Estimates for ideal, clean interfaces

P6/mmm LaGa2(0001)/P6_3mc InN(0001)A interface by surrogate r2SCAN+rVV10 (remark: this method failed a lab check: work of separation) → interface separation energy 2.77 J/m²